Neural-network predictions for real and hypothetical materials:

When 1L-MoSi₂N₄ in contact with TaC(100) is calculated with ML-r2SCAN+rVV10 with HSE06 band edges (remark: this method failed a lab check), the n-type Schottky barrier height is 0.01 eV.
We ran ML-r2SCAN+rVV10 with HSE06 band edges on 1L-α-In₂Se₃ (octahedral In down) in contact with AuAl₂(111) (remark: this method failed a lab check) and found that its n-type Schottky barrier height is -0.44 eV.
We ran ML-r2SCAN+rVV10 with HSE06 band edges on 1L-WSSe (S side down) in contact with Cu(111) (remark: this method failed a lab check) and found that its n-type Schottky barrier height is 0.43 eV.
When 1L-ZrNCl in contact with Cd(101̄0) is calculated with ML-r2SCAN+rVV10 with HSE06 band edges (remark: this method failed a lab check), the n-type Schottky barrier height is 0.16 eV.
When monolayer PdS2 on Rh(110) is calculated with ML-r2SCAN+rVV10 with HSE06 band edges (remark: this method failed a lab check), the n-type Schottky barrier height is 0.87 eV.
We ran ML-r2SCAN+rVV10 with HSE06 band edges on 1L-MoSe₂ in contact with VS₂ (remark: this method failed a lab check) and found that its n-type Schottky barrier height is 1.51 eV.
When 1L-ZrNCl in contact with Tl(0001) is calculated with ML-r2SCAN+rVV10 with HSE06 band edges (remark: this method failed a lab check), the n-type Schottky barrier height is 0.10 eV.
When monolayer SnS2 on Nb(110) is calculated with ML-r2SCAN+rVV10 with HSE06 band edges (remark: this method failed a lab check), the n-type Schottky barrier height is 1.06 eV.
We ran ML-r2SCAN+rVV10 with HSE06 band edges on 1L-SnS₂ in contact with Hf(0001) (remark: this method failed a lab check) and found that its n-type Schottky barrier height is 1.11 eV.
When 1L-SnS in contact with Cu(111) is calculated with ML-r2SCAN+rVV10 with HSE06 band edges (remark: this method failed a lab check), the n-type Schottky barrier height is 0.90 eV.
We ran ML-r2SCAN+rVV10 with HSE06 band edges on 1L-PdSe₂ in contact with Pt(110) (remark: this method failed a lab check) and found that its n-type Schottky barrier height is 1.00 eV.
We ran ML-r2SCAN+rVV10 with HSE06 band edges on 1L-ZrS₂ in contact with Tl(0001) (remark: this method failed a lab check) and found that its n-type Schottky barrier height is 0.28 eV.
When 1L-BiOI in contact with TaS₂ is calculated with ML-r2SCAN+rVV10 with HSE06 band edges (remark: this method failed a lab check), the n-type Schottky barrier height is 1.22 eV.
When 1L-ZrSe₂ in contact with Co(0001) is calculated with ML-r2SCAN+rVV10 with HSE06 band edges (remark: this method failed a lab check), the n-type Schottky barrier height is 0.27 eV.
We ran ML-r2SCAN+rVV10 with HSE06 band edges on 1L-PtS₂ in contact with As(011̄2) (remark: this method failed a lab check) and found that its n-type Schottky barrier height is 0.59 eV.
When 1L-BiOI in contact with Ir(100) is calculated with ML-r2SCAN+rVV10 with HSE06 band edges (remark: this method failed a lab check), the n-type Schottky barrier height is -0.34 eV.
We ran ML-r2SCAN+rVV10 with HSE06 band edges on 1L-MoSi₂N₄ in contact with Al(110) (remark: this method failed a lab check) and found that its n-type Schottky barrier height is 0.23 eV.
When 1L-α-In₂Se₃ (octahedral In down) in contact with 1T-TaSe₂ is calculated with ML-r2SCAN+rVV10 with HSE06 band edges (remark: this method failed a lab check), the n-type Schottky barrier height is -0.13 eV.
When monolayer HfS2 on Td-WTe2 is calculated with ML-r2SCAN+rVV10 with HSE06 band edges (remark: this method failed a lab check), the n-type Schottky barrier height is 0.24 eV.
When 1L-phosphorene in contact with Sn(100) is calculated with ML-r2SCAN+rVV10 with HSE06 band edges (remark: this method failed a lab check), the n-type Schottky barrier height is 0.45 eV.
When 1L-MoSSe (S side down) in contact with PdTe₂ is calculated with ML-r2SCAN+rVV10 with HSE06 band edges (remark: this method failed a lab check), the n-type Schottky barrier height is 0.49 eV.
We ran ML-r2SCAN+rVV10 with HSE06 band edges on monolayer BiOBr on NbSe2 (remark: this method failed a lab check) and found that its n-type Schottky barrier height is 0.87 eV.
We ran ML-r2SCAN+rVV10 with HSE06 band edges on monolayer MoS2 on Rh(110) (remark: this method failed a lab check) and found that its n-type Schottky barrier height is 0.85 eV.
We ran ML-r2SCAN+rVV10 with HSE06 band edges on monolayer WSSe (Se side down) on ZrC(100) (remark: this method failed a lab check) and found that its n-type Schottky barrier height is 0.66 eV.
We ran ML-r2SCAN+rVV10 with HSE06 band edges on 1L-arsenene in contact with Co(101̄0) (remark: this method failed a lab check) and found that its n-type Schottky barrier height is 0.82 eV.
We ran ML-r2SCAN+rVV10 with HSE06 band edges on 1L-GeSe in contact with Ti₂CCl₂ (remark: this method failed a lab check) and found that its n-type Schottky barrier height is 1.42 eV.
We ran ML-r2SCAN+rVV10 with HSE06 band edges on 1L-arsenene in contact with NiAl(110) (remark: this method failed a lab check) and found that its n-type Schottky barrier height is 0.66 eV.
When 1L-HfSe₂ in contact with VTe₂ is calculated with ML-r2SCAN+rVV10 with HSE06 band edges (remark: this method failed a lab check), the n-type Schottky barrier height is 0.27 eV.
When 1L-h-BN in contact with Pd(100) is calculated with ML-r2SCAN+rVV10 with HSE06 band edges (remark: this method failed a lab check), the n-type Schottky barrier height is 2.88 eV.
We ran ML-r2SCAN+rVV10 with HSE06 band edges on 1L-MoSe₂ in contact with Bi(0001) (remark: this method failed a lab check) and found that its n-type Schottky barrier height is 0.30 eV.
We ran ML-r2SCAN+rVV10 with HSE06 band edges on 1L-phosphorene in contact with In(101) (remark: this method failed a lab check) and found that its n-type Schottky barrier height is 0.33 eV.
When monolayer MoSSe (S side down) on Au(110) is calculated with ML-r2SCAN+rVV10 with HSE06 band edges (remark: this method failed a lab check), the n-type Schottky barrier height is 0.38 eV.